ML estimates for real and hypothetical materials (not simulated directly).

La3Ag3ZrS8 [R-3m, rhombohedral] by ML-r²SCAN+rVV10 -> Young's modulus E 44 GPa
Ba2CaAuFe4O10 [Pmmm, orthorhombic] by ML-r²SCAN+U -> Young's modulus E 163 GPa
DyRu2Ga2 [I4/mmm, tetragonal] by ML-r²SCAN -> Young's modulus E 95 GPa
BaTi3Ga5 [Pmm2, orthorhombic] by ML-r²SCAN -> Young's modulus E 103 GPa